Estimated by a model fitted to DFT

wurtzite GaN (space group P63mc), Mg on Ga's site next to interstitial Cr / estimated DFT-HSE06 (remark: shallow levels aren't counted) / transition level above valence band (+1/0) 2.25 eV
periclase (magnesia), F_O–Y_Mg center / estimated DFT-HSE06 / binding energy (positive if they attract) (F_O(+1) + Y_Mg(+1) → F_O–Y_Mg(+2)) -0.57 eV
monoclinic zirconium dioxide (space group P2_1/c), S_O–Y_Zr center / surrogate DFT-HSE06 / binding energy (positive if they attract) (S_O(+4) + Y_Zr(-1) → S_O–Y_Zr(+3)) 1.07 eV
4H-SiC (space group P63mc), P on Si's site next to Pd on C's site / ML-estimated DFT-HSE06 / binding energy (positive if they attract) (P_Si(+1) + Pd_C(-2) → P_Si–Pd_C(-1)) 1.86 eV
monoclinic hafnia (space group P2_1/c), P_O–Sr_Hf center / estimated DFT-HSE06 / binding energy (positive if they attract) (P_O(+5) + Sr_Hf(0) → P_O–Sr_Hf(+5)) 3.61 eV
germania (space group P3_121), diffusion of interstitial tungsten, α-quartz, neutral / estimated DFT-r2SCAN / migration barrier 1.74 eV
YF3 (space group Pnma), Cu migration by the interstitial mechanism, orthorhombic, charge 0 / ML-predicted DFT-r2SCAN / migration barrier 0.56 eV
cubic calcium fluoride, Cd_Ca–Na_Ca center / estimated DFT-HSE06 / binding energy (positive if they attract) (between neutral defects) 0.57 eV
bixbyite indium(III) oxide, Be_In–Li_i center / surrogate DFT-HSE06 / binding energy (positive if they attract) (between neutral defects) 2.44 eV
zinc blende indium(III) phosphide, Na_In–O_i center / ML-estimated DFT-HSE06 / binding energy (positive if they attract) (Na_In(-2) + O_i(0) → Na_In–O_i(-2)) 0.3 eV
ordered Hf0.5Zr0.5O2 (space group Pc), C_O–In_Zr center, chemically ordered alloy / ML-DFT-HSE06 (remark: shallow levels aren't counted) / transition level above valence band (-1/-3) 3.32 eV
wurtzite AlN (space group P63mc), Ca on Al's site next to Sn on Al's site / ML-predicted DFT-HSE06 (remark: shallow levels aren't counted) / transition level above valence band (+2/+1) 0.11 eV
tetragonal STO (space group I4/mcm), Br_O–W_Sr center / estimated DFT-HSE06 / binding energy (positive if they attract) (Fermi level at mid-gap) 0.12 eV
alpha-aluminum oxide (space group R-3c), As_O–Sc_Al center / ML-estimated DFT-HSE06 / binding energy (positive if they attract) (As_O(+3) + Sc_Al(0) → As_O–Sc_Al(+3)) 0.75 eV
boron nitride (space group F-43m), diffusion of interstitial palladium, zinc-blende, +2 charge state / ML-predicted DFT-r2SCAN / migration barrier 1.5 eV
wurtzite beryllia (space group P6_3mc), Na_Be–P_O center / estimated DFT-HSE06 / binding energy (positive if they attract) (Na_Be(-1) + P_O(-1) → Na_Be–P_O(-2)) -0.68 eV